# Approximate values from a learned model for real and hypothetical materials (not calculations)

Calculations on NaSbO3/PbTi0.75Ge0.25O3 on SrTiO3(001) with an ML model of a dielectric-dependent hybrid+SOC (remark: this method failed a lab check) yield a conduction band discontinuity ΔE_c (positive if higher in PbTi₀.₇₅Ge₀.₂₅O₃) of 1.11 eV.